Surrogate-model predictions

tetragonal Mn<sub>2</sub>Au(110)/orthorhombic SrSn(001) by ML-predicted r2SCAN+rVV10 -> separation work 1.4 J m-2